Neural-network predictions for materials that may not exist (not simulated directly)

We ran ML-r²SCAN with HSE06 band edges on lanthanum at the thorium position (LaTh) in ekanite (Ca2O20Si8Th) (in the growth that favours it most) (remark: further charges may be stable) and found that its formation energy with Fermi level in mid gap is 0.4 eV.
When amorphous Ba36Ta36Ti28 oxide is calculated with ML-r²SCAN+rVV10 (remark: a learned potential made the glass), the Young's modulus is 65 GPa.
We ran ML-r²SCAN+rVV10 on a Ba(110)/TiO2(001) (brookite type) stack (remark: this method failed a lab check) and found that its work of separation is 1.9 J/m².
We ran ML-BEEF-vdW, on RPBE's structures on a (114) slab of Fe3GaSe4 (I4/mmm) and found that its adsorption energy of H by BEEF-vdW is 0.1 eV.
We ran ML-r2SCAN on a (001) slab of Rh3Sc2Y3 (Cmcm) and found that its work function is 3.1 eV.
We ran ML-r2SCAN on iridium dissolved at low concentration in palladium and found that its heat of solution from its element is 0.5 eV.
We ran ML-r2SCAN on amorphous Y60La25Zr15 (remark: a learned potential made the glass) and found that its density is 5.2 g/cm³.
We ran ML-r²SCAN+rVV10 on amorphous Si51Ta29S20 (remark: a learned potential made the glass) and found that its density is 7.2 g/cm³.